Estimated by a model fitted to DFT

[ML-predicted HSE] cubic zinc(II) selenide, Cd substituting for Zn complexed with Mo substituting for Zn (CdZn–MoZn): binding energy for Cd_Zn^{×} + Mo_Zn^{×} → (Cd_Zn–Mo_Zn)^{×} (positive means attraction) = 0.12 eV